| Crystal | Space group | Functional | Remark | Highest optical phonon frequency at Γ [cm^-1] |
|---|---|---|---|---|
| C4H4BaO6 | P212121 | ML-r2SCAN meta-GGA | without LO-TO splitting | 3236 |
| La2O3 | Pnma | ML-r2SCAN meta-GGA | without LO-TO splitting | 540 |
| rhombohedral KLi₃As₂P₂O₈ | R3̄ | ML-r2SCAN meta-GGA | without LO-TO splitting | 1129 |
| rhombohedral BaCoMo₂O₈ | R3̄ | ML-r2SCAN+U | without LO-TO splitting | 932 |
| monoclinic Cu₂CdGeTeSe₃ | Cm | ML-r2SCAN+rVV10 | without LO-TO splitting | 259 |
| tetragonal Cs₂TeBr₆ | P4̄ | ML-r2SCAN+rVV10 | without LO-TO splitting | 196 |
| rhombohedral CsScS₂ | R3̄m | ML-r2SCAN+rVV10 | without LO-TO splitting | 328 |
| orthorhombic CaCu₂Se₄ | Pmna | ML-r2SCAN meta-GGA | without LO-TO splitting | 269 |